Neural-network predictions for possibly hypothetical materials (not first-principles results):

Crystal & Symmetry & System & Method & Remark & Result \\
\hline
Na₃GaS₃ & P2₁/c, #14 & (001) facet, from the bulk band edges & ML-r2SCAN+rVV10 & - & ionization energy 5.1 eV \\
Na₂PtO₂ (001) (Immm)/KPrS₂ (10-14) (R-3m) stack & - & - & ML-r2SCAN+rVV10 with HSE06 band edges & 4f levels left out & valence band offset (Na₂PtO₂ relative to KPrS₂) 0.7 eV \\
HfO₂ (001) (P4₂/nmc)/Zn₂SnO₄ (011) (Imma) [spinel (111)] stack & - & - & ML-r2SCAN+rVV10 with HSE06 band edges & - & valence band offset (HfO₂ relative to Zn₂SnO₄) -1.6 eV \\
LaGaO₃/KNb₀.₅Ta₀.₅O₃, pseudomorphic on YScO₃(001) & - & - & an ML model of a dielectric-dependent hybrid + spin-orbit coupling & this method failed a lab check & conduction band offset (KTa₀.₅Nb₀.₅O₃ relative to LaGaO₃) -2.3 eV \\
Ti₆CoIn & P-1, #2 & - & ML-DFT-r2SCAN & - & Drude plasma frequency 1.6 eV \\
Sr₂BaWO₆ & P2₁/c, #14 & temperature: 300 K & ML-DFT-r2SCAN & - & lattice thermal conductivity without isotope scattering 1.4 W/mK \\
amorphous Al64Y12Zr13Hf11 oxide & - & - & ML-DFT-r2SCAN & a learned potential made the glass & total dielectric constant (electronic + ionic) 13 \\
amorphous Sn80Si17Zn3 oxide & - & - & ML-r2SCAN+rVV10 & a learned potential made the glass & formation energy per atom (E_form) -1.9 eV per atom \\